A neutral Te vacancy (Vac_Te) in V4ZnTe3 in P63/mmc, #194 (Te-rich growth conditions) was studied in ML-r2SCAN, where its energy of formation equals 3.06 eV.